Machine-learning estimates, not calculations

[surrogate r2SCAN+rVV10] CuSe2(010) [Pnnm]/B6P(10-11) [R-3m] interface (remark: this method failed a lab check: work of separation): work of separation = 2.59 J/m²
[surrogate r2SCAN+rVV10] MoN(11-20) [P63mc]/Al(100) [Fm-3m] interface: work of separation = 3.3 J/m²
[surrogate r2SCAN+rVV10] TaSi2(10-10) [P6422]/TaO2(100) [P42/mnm] interface: work of separation = 1.96 J/m²
[surrogate r2SCAN+rVV10] Ta4AlC3(0001) [P63/mmc]/RuAl2(001) [Fddd] interface (remark: this method failed a lab check: work of separation): work of separation = 4.43 J/m²
[surrogate r2SCAN+rVV10] Pd(111)/Sr-ended SrHfO3(010) interface (remark: this method failed a lab check: a work of adhesion's change between two substrates): work of separation = 1.18 J/m²
[surrogate r2SCAN+rVV10] Im-3m V(100) on Cmcm LaRh(010): work of separation = 2.47 J/m²
[surrogate r2SCAN+rVV10] Pt2Ge(11-21) [P-62m]/Ta2Ni(211) [I4/mcm] interface: work of separation = 4.68 J/m²
[surrogate r2SCAN+rVV10] BaHI(001) [P4/nmm]/Rb2HgO2(001) [I4/mmm] interface: work of separation = 0.15 J/m²